Learned estimates of DFT results for real and hypothetical materials (not calculations):

ML-r2SCAN+rVV10 run on Ba(110) on N-ended MoN(11−20) (δ-MoN structure) finished: interface distance d_int = 1.53 angstrom
ML-r2SCAN+rVV10 run on Ta(110) on Sb2O3(100) (valentinite structure) finished: interface distance d_int = 2.05 angstrom
ML-r2SCAN+rVV10 run on Ta(110)/Mo₂C(111) (ζ-Fe2N structure) interface finished: interface distance d_int = 1.51 angstrom
ML-r2SCAN+rVV10 run on Fe(110) on Sr-ended SrVO3(001) (cubic perovskite structure) finished: interface distance d_int = 2.49 angstrom
ML-r2SCAN+rVV10 run on Sn(100)/WSi-terminated W₅Si₃(110) (W5Si3 structure) interface finished: interface distance d_int = 2.10 angstrom
ML-r2SCAN+rVV10 run on Zr(0001)/LaOBr(001) (matlockite structure) interface finished: interface distance d_int = 2.25 angstrom
ML-r2SCAN+rVV10 run on Zr(0001)/W₂C(111) (ζ-Fe2N structure) interface finished: interface distance d_int = 1.49 angstrom
ML-r2SCAN+rVV10 run on Zn(0001)/NaCl(110) (rock salt structure) interface finished: interface distance d_int = 3.03 angstrom
ML-r2SCAN+rVV10 run on Sr(111)/LaAlO₃(10−10) (rhombohedral perovskite structure) interface finished: interface distance d_int = 1.53 angstrom
ML-r2SCAN+rVV10 run on Pd(111)/B-terminated TiB₂(0001) (aluminium diboride structure) interface finished: interface distance d_int = 1.92 angstrom
ML-r2SCAN+rVV10 run on CuZn(110)/Mo-terminated MoB₂(0001) (rhombohedral MoB₂ structure) interface finished: interface distance d_int = 2.21 angstrom
ML-r2SCAN+rVV10 run on Nb(110)/Ti-terminated PbTiO₃(100) (tetragonal perovskite structure) interface finished: interface distance d_int = 1.64 angstrom
ML-r2SCAN+rVV10 run on Pd(111)/Ta₃N₅(011) (pseudobrookite structure) interface finished: interface distance d_int = 1.24 angstrom
ML-r2SCAN+rVV10 run on Zn(0001)/HfO₂(100) (polar orthorhombic hafnia structure) interface finished: interface distance d_int = 2.41 angstrom
ML-r2SCAN+rVV10 run on NiAl(110)/LiTaO₃(10−10) (lithium niobate structure) interface finished: interface distance d_int = 1.80 angstrom
ML-r2SCAN+rVV10 run on Os(0001)/Li₂CO₃(001) (zabuyelite structure) interface finished: interface distance d_int = 2.66 angstrom
ML-r2SCAN+rVV10 run on Ta(110)/In₂O₃(11−20) (corundum structure) interface finished: interface distance d_int = 1.08 angstrom
ML-r2SCAN+rVV10 run on Ag(111)/IrO₂(101) (rutile structure) interface finished: interface distance d_int = 1.93 angstrom
ML-r2SCAN+rVV10 run on Ca(111) on LiGaO2(100) (β-NaFeO2 structure) finished: interface distance d_int = 1.59 angstrom
ML-r2SCAN+rVV10 run on Pt₃Sn(111)/HfSi₂(101) (C49 structure) interface finished: interface distance d_int = 1.69 angstrom
ML-r2SCAN+rVV10 run on Sn(100) on YB6(111) (calcium hexaboride structure) finished: interface distance d_int = 2.30 angstrom
ML-r2SCAN+rVV10 run on Mo(110)/Ta-terminated TaN(0001) (tungsten carbide structure) interface finished: interface distance d_int = 2.38 angstrom
ML-r2SCAN+rVV10 run on In(101)/BP(110) (zinc blende structure) interface finished: interface distance d_int = 2.15 angstrom
ML-r2SCAN+rVV10 run on V(110)/NaF(110) (rock salt structure) interface finished: interface distance d_int = 2.20 angstrom